Task: estimate the ML-HSE06 + SOC result for the In0.3125Ga0.6875As0.8125Sb0.1875/In0.125Al0.8125Ga0.0625As0.5Sb0.5 heterojunction, coherently strained to (001)-oriented In0.48Ga0.52As (remark: this method failed a lab check).
Answer: valence band offset Ev(In0.3125Ga0.6875As0.8125Sb0.1875) − Ev(In0.125Al0.8125Ga0.0625As0.5Sb0.5) 0.1 eV

Q: What does ML-HSE06 + SOC give for InAs0.8125Sb0.1875/In0.375Al0.625As0.5Sb0.5 on GaSb(001) (remark: this method failed a lab check)?
A: The valence band offset Ev(InAs0.8125Sb0.1875) − Ev(In0.375Al0.625As0.5Sb0.5) is 0.1 eV.